Estimates, from a fitted model

# ML-estimated volume per atom [Å³]
MgPt2Zn: 14.6
As5EuO14: 13.4
CdNb2O21P6 (Pnma): 14.2
Cr4.95Ta0.05Fe3: 11.8
TiSnPd (P213): 19.2
Au2I2La3 (C2/m): 32
Co3AsO4F3: 11.6
Ag6As4H3HoO16: 13.0
CaKO4P: 13.6
CsFeAs3H5O12: 12.9
Au2BiNd: 23
MnO4Te: 12.2
Br2HgO2Pb2: 24
As3Ge2SbZn2: 24
Eu3NbAs3O: 24
BaBiBrMnO4: 17.7